Estimates for ideal, clean interfaces

ML-predicted r2SCAN+rVV10 run on Ccce AuSn4(010) on P4/mmm CoPt(101) finished: work of interfacial separation = 2.64 J m⁻²